Machine-learning estimates, not calculations

Within estimated r²SCAN+rVV10, P21/m ZrTe3(001) on P63/mmc La(0001) is found to have a work of separation W_sep of 2.01 J m⁻². Within estimated r²SCAN+rVV10, VTc(111) [Pm-3m] deposited on C(100) [Fd-3m] (remark: this method failed a lab check: work of separation) is found to have a work of separation W_sep of 4.68 J m⁻². Within estimated r²SCAN+rVV10, Ru(0001) [P63/mmc] deposited on SrO(100) [Fm-3m] (remark: this method failed a lab check: work of separation) is found to have a work of separation W_sep of 0.9 J m⁻². Within estimated r²SCAN+rVV10, VB(111) [Cmcm] deposited on Co2B(211) [I4/mcm] is found to have a work of separation W_sep of 5.53 J m⁻². TiN(100) [Fm-3m] deposited on TbAs(100) [Fm-3m] was studied in estimated r²SCAN+rVV10, where its work of separation W_sep equals 1.08 J m⁻². Within estimated r²SCAN+rVV10, Cmce P(010) on F-43m GaN(100) is found to have a work of separation W_sep of 2.02 J m⁻². Mo5Si3(101) [I4/mcm] deposited on KAgO(101) [I4/mmm] was studied in estimated r²SCAN+rVV10 (remark: this method failed a lab check: work of separation), where its work of separation W_sep equals 1.78 J m⁻². Within estimated r²SCAN+rVV10, BaAg2(011) [Imma] deposited on Nb2B3(010) [Cmcm] is found to have a work of separation W_sep of 1.88 J m⁻². C2/c GdNbO4(010) on C2/c YNbO4(010) was studied in estimated r²SCAN+rVV10, where its work of separation W_sep equals 1.95 J m⁻². Within estimated r²SCAN+rVV10, Re(0001) [P63/mmc] deposited on InS(010) [Pnnm] (remark: this method failed a lab check: work of separation) is found to have a work of separation W_sep of 2.75 J m⁻². Within estimated r²SCAN+rVV10, Cmcm NbB(111) on Pmn21 TaIrTe4(001) is found to have a work of separation W_sep of 1.21 J m⁻². Within estimated r²SCAN+rVV10, LaRh2(100) [Fd-3m] deposited on Nb3Te(100) [Pm-3n] is found to have a work of separation W_sep of 4.31 J m⁻². Within estimated r²SCAN+rVV10, litharge-type PbO(001) covered by CuAu(101) (remark: this method failed a lab check: a work of adhesion's change between two substrates) is found to have a work of separation W_sep of 0.77 J m⁻². Within estimated r²SCAN+rVV10, F-43m InAs(110) on Pnma LaGaO3(001) is found to have a work of separation W_sep of 0.8 J m⁻². Within estimated r²SCAN+rVV10, V(110) [Im-3m] deposited on Cs2TeBr6(111) [Fm-3m] (remark: this method failed a lab check: work of separation) is found to have a work of separation W_sep of 1.55 J m⁻². Within estimated r²SCAN+rVV10, YNiSb(110) [F-43m] deposited on Bi2S3(100) [Pnma] is found to have a work of separation W_sep of 1.41 J m⁻².